Surrogate-model predictions for real and hypothetical materials (not first-principles results):

HfSi contact on H-terminated diamond (110) | ML-r2SCAN with HSE06 band edges (remark: this method failed a lab check) | electron injection barrier 4.82 eV
potassium sodium terbium fluoride KNa2TbF6 (space group R3, rhombohedral) | ML-DFT (r2SCAN) | ion-clamped dielectric constant 1.93
La$_{4}$Sb$_{2}$O (space group R3, rhombohedral) | ML-r2SCAN+rVV10 | ħω_p 1.45 eV
a-SiO$_{2}$/a-HfO$_{2}$ heterostructure with a ternary oxide interlayer of 75 cation% Sn and 25 cation% Li | ML-DFT (r2SCAN) (remark: a learned potential made the glass; this method failed a lab check; the HfO2 is largely crystalline) | threshold voltage shift -0.269 V
Cs$_{3}$Rb$_{2}$Ac$_{5}$Sn$_{5}$Se$_{15}$ (space group P2$_{1}$/m, monoclinic) | ML-r2SCAN+rVV10 | estimated band-gap energy 1.28 eV
Sm$_{2}$Mn$_{6}$CuPd (space group P4/m, tetragonal), (1 2 1) slab | ML-DFT (r2SCAN) | surface energy γ 1.42 J/m2
NbGe$_{3}$/amorphous HfO$_{2}$ stack | ML-DFT (r2SCAN) (remark: a learned potential made the glass) | rigid work of separation 0.83 J/m2
Mg$_{6}$AlO$_{8}$ (space group Fm$\bar{3}$m, cubic), neutral O vacancy (V$_\text{O}$), O-rich | ML-DFT (r2SCAN) | E$_{f}$ 0.57 eV